Estimated by a model fitted to DFT

When the Cu$_{\mathrm{Hf}}$-O$_{\mathrm{i}}$ complex in baddeleyite-type HfO$_2$ is calculated with surrogate HSE06 hybrid DFT (remark: shallow levels aren't counted), the (0/+) CTL above the VBM is 1.05 eV.
We ran estimated HSE06 hybrid DFT on the C$_{\mathrm{i}}$-Cu$_{\mathrm{i}}$ complex in cubic Y$_2$O$_3$ and found that its E$_b$ for C$_{\mathrm{i}}$[4+] + Cu$_{\mathrm{i}}$[+] -> (C$_{\mathrm{i}}$–Cu$_{\mathrm{i}}$)[5+] (energy cost of separating the pair) is -0.67 eV.
We ran ML-estimated HSE06 hybrid DFT on the As$_{\mathrm{O}}$-Co$_{\mathrm{i}}$ complex in bixbyite Sc$_2$O$_3$ (remark: shallow levels aren't counted) and found that its (4+/5+) CTL above the VBM is 1.47 eV.
When Fe on Ge's site next to interstitial vanadium (V, which isn't a vacancy) in rutile GeO2 in P42/mnm is calculated with estimated HSE06 hybrid DFT (remark: shallow levels aren't counted), the (2+/3+) CTL above the VBM is 0.14 eV.
We ran surrogate HSE06 hybrid DFT on the Ge$_{\mathrm{Zn}}$-V$_{\mathrm{Te}}$ complex in ZnTe in F$\bar{4}$3m and found that its E$_b$ for neutral defects (energy cost of separating the pair) is 0.76 eV.
When migration of the Ge interstitial in YF$_3$ in Pnma (orthorhombic, q=+4) is calculated with estimated r2SCAN meta-GGA, the migration barrier is 2.08 eV.
We ran ML-estimated HSE06 hybrid DFT on the C$_{\mathrm{O}}$-F$_{\mathrm{i}}$ complex in alpha-Al$_2$O$_3$ and found that its E$_b$ for neutral defects (energy cost of separating the pair) is 3.21 eV.
When the Ge$_{\mathrm{Be}}$-Li$_{\mathrm{Be}}$ complex in wurtzite BeO in P6$_3$mc is calculated with estimated HSE06 hybrid DFT, the E$_b$ for Ge$_{\mathrm{Be}}$[2+] + Li$_{\mathrm{Be}}$[-] -> (Ge$_{\mathrm{Be}}$–Li$_{\mathrm{Be}}$)[+] (energy cost of separating the pair) is 1.32 eV.